(104)-oriented PbGeTe₂ surface [P4/mmm], from the bulk band edges by ML-HSE06 => conduction band minimum below the vacuum level 3.82 eV
(010)-oriented PbRh₂(P₂O₇)₂ surface [P-1], from the bulk band edges by ML-r²SCAN => conduction band minimum below the vacuum level 4.45 eV
(320)-oriented CdZnSe₂ surface [Pna2₁], from the bulk band edges by ML-r²SCAN+rVV10 => conduction band minimum below the vacuum level 4.54 eV
(100)-oriented Na₆Ca₈O₁₁ surface [P-1], from the bulk band edges by ML-HSE06 => conduction band minimum below the vacuum level -0.29 eV
(011)-oriented Zn₂SiO₄ phase IV surface, from the bulk band edges by ML-HSE06 => conduction band minimum below the vacuum level 3.72 eV
(0001)-oriented LiNb(BO₃)₂ surface [R-3], from the bulk band edges by ML-r²SCAN => conduction band minimum below the vacuum level 2.88 eV
(11-1)-oriented Sr₂GeP₂ surface [P2₁/c], from the bulk band edges by ML-r²SCAN+rVV10 => conduction band minimum below the vacuum level 2.54 eV
(21-34)-oriented Sc₃SnS₆ surface [R-3], from the bulk band edges by ML-HSE06 => conduction band minimum below the vacuum level 4.63 eV
(010)-oriented IOBr₃ surface [P2₁2₁2₁], from the bulk band edges by ML-r²SCAN+rVV10 => conduction band minimum below the vacuum level 4.96 eV
(210)-oriented Cd₃ZnSe₄ surface [Pmn2₁], from the bulk band edges by ML-HSE06 => conduction band minimum below the vacuum level 4.56 eV
(001)-oriented Ba₂MnWO₆ surface [P2₁/c], from the bulk band edges by ML-HSE06 => conduction band minimum below the vacuum level 0.50 eV
(101)-oriented InF₃ surface [Pnma], from the bulk band edges by ML-HSE06 => conduction band minimum below the vacuum level 5.72 eV
Na3InF6 [P21/c], (001) surface, from the bulk band edges by ML-HSE06 => conduction band minimum below the vacuum level 1.41 eV
BaCu2N2 [Pnma], (100) surface, from the bulk band edges by ML-HSE06 => conduction band minimum below the vacuum level 1.63 eV
Ga3ZrO6 [C2/m], (131) surface, from the bulk band edges by ML-r²SCAN => conduction band minimum below the vacuum level 3.30 eV
(101)-oriented GaS surface [Pnnm], from the bulk band edges by ML-HSE06 => conduction band minimum below the vacuum level 3.42 eV
(01-12)-oriented Fe₂Cr(PO₄)₃ surface [R-3c], from the bulk band edges by ML-r²SCAN+U => conduction band minimum below the vacuum level 5.59 eV
(01-11)-oriented Cs₃Sb₂I₆Br₃ surface [P-3m1], from the bulk band edges by ML-r²SCAN+rVV10 => conduction band minimum below the vacuum level 3.78 eV
(11-3)-oriented La₄Si₄O₁₃ surface [P2₁], from the bulk band edges by ML-r²SCAN => conduction band minimum below the vacuum level 1.10 eV
(110)-oriented PbSi₂O₆ surface [C2/c], from the bulk band edges by ML-HSE06 => conduction band minimum below the vacuum level 5.24 eV
(11-1)-oriented Hg₃V₄(PO₄)₆ surface [P-1], from the bulk band edges by ML-HSE06 => conduction band minimum below the vacuum level 4.72 eV
(112)-oriented Ba₃Al₂O₆ surface [I4/mmm], from the bulk band edges by ML-r²SCAN+U => conduction band minimum below the vacuum level 1.63 eV
AlTa7O19 [P-6c2], (0001) surface, from the bulk band edges by ML-HSE06 => conduction band minimum below the vacuum level 5.57 eV
(001)-oriented SrIrS₄ surface [C2/c], from the bulk band edges by ML-r²SCAN => conduction band minimum below the vacuum level 4.87 eV
(211)-oriented B₂TeS₂ surface [I4₁md], from the bulk band edges by ML-HSE06 => conduction band minimum below the vacuum level 3.17 eV
(10-12)-oriented SrMg₅Sb₄ surface [P-3m1], from the bulk band edges by ML-HSE06 => conduction band minimum below the vacuum level 3.17 eV
(103)-oriented chalcopyrite BeGeP₂ surface, from the bulk band edges by ML-HSE06 => conduction band minimum below the vacuum level 4.20 eV
(101)-oriented MgB₅₀C₂ surface [P-42m], from the bulk band edges by ML-HSE06 => conduction band minimum below the vacuum level 2.96 eV
(11-20)-oriented K₆HgSe₄ surface [P6₃mc], from the bulk band edges by ML-r²SCAN+rVV10 => conduction band minimum below the vacuum level 1.37 eV
(10-10)-oriented HfPTe₃ surface [R-3], from the bulk band edges by ML-HSE06 => conduction band minimum below the vacuum level 4.27 eV
(111)-oriented CsRbNaFeF₆ surface [F-43m], from the bulk band edges by ML-HSE06 => conduction band minimum below the vacuum level 1.59 eV
Bi6SiO10 [R-3m], (0001) surface, from the bulk band edges by ML-r²SCAN+rVV10 => conduction band minimum below the vacuum level 3.14 eV